Estimated by a model fitted to DFT

With ML-r²SCAN+rVV10, we obtain for R-3m RbPrSe2(0001) on P63/mmc Li3As(0001) an ideal work of separation of 0.46 J/m2. Calculations on Ce(111) on Mg-ended MgB2(0001) (aluminium diboride structure) with ML-r²SCAN+rVV10 (remark: this method has passed no lab check, and failed one on pairs that react) yield an ideal work of separation of 2.01 J/m2. Calculations on orthorhombic Zn2SnO4(010) [spinel (110)] with an orthorhombic LaYO3(100) overlayer with ML-r²SCAN+rVV10 yield an ideal work of separation of 2.04 J/m2. With ML-r²SCAN+rVV10, we obtain for orthorhombic Pd2B(010) with a CsCl-type PrMg(100) overlayer an ideal work of separation of 3.12 J/m2. Calculations on P-Ti3AlC(110) with an orthorhombic ScSi(010) overlayer with ML-r²SCAN+rVV10 yield an ideal work of separation of 3.44 J/m2. Calculations on P4/mmm K2PtCl4(100) on F-43m CdS(111)A with ML-r²SCAN+rVV10 yield an ideal work of separation of 0.3 J/m2. With ML-r²SCAN+rVV10, we obtain for cubic LaPd3(100) with a tetragonal TiAl(101) overlayer an ideal work of separation of 3.95 J/m2. With ML-r²SCAN+rVV10, we obtain for orthorhombic Ag3Sn(100) with a cubic YB6(111) overlayer an ideal work of separation of 1.36 J/m2. With ML-r²SCAN+rVV10, we obtain for Fm-3m ThP(100) on Pm-3m LaPd3(110) an ideal work of separation of 2.65 J/m2. Calculations on R-3m NaHoS2(10-14) on P-3m1 Sm2O2Se(01-11) with ML-r²SCAN+rVV10 yield an ideal work of separation of 0.92 J/m2. Calculations on cubic NiAl(110) with a cubic TiIr3(110) overlayer with ML-r²SCAN+rVV10 yield an ideal work of separation of 4.22 J/m2. With ML-r²SCAN+rVV10, we obtain for I4/mmm In(101) on Fm-3m TiC(100) an ideal work of separation of 1.55 J/m2. With ML-r²SCAN+rVV10, we obtain for orthorhombic ScAlN2(110) [wurtzite (10-10)] with a cubic KZnF3(110) overlayer an ideal work of separation of 1.53 J/m2. With ML-r²SCAN+rVV10, we obtain for rhombohedral RbErO2(0001) with a cubic Ca(111) overlayer (remark: this method failed a lab check: work of separation) an ideal work of separation of 0.15 J/m2. Calculations on cubic SiGe(110) with a cubic Mo3Ga(110) overlayer with ML-r²SCAN+rVV10 (remark: this method failed a lab check: work of separation) yield an ideal work of separation of 3.89 J/m2. Calculations on tetragonal Hf2Ge(112) with a cubic Co2MnSi(111) overlayer with ML-r²SCAN+rVV10 yield an ideal work of separation of 4.11 J/m2.